Task: estimate the ML-r²SCAN with HSE06 band edges result for the point defect N_O in cadmium hydroxybromide (P-3m1, No. 164) (optimal growth conditions for forming the defect) (remark: further charges may be stable).
Answer: formation energy with Fermi level at valence band top (charge -1) 5.59 eV

Q: What does ML-r²SCAN give for NbFe2Si3Ni15 (P4/mmm, No. 123)?
A: The interband ε2 (3 eV) is 15.0.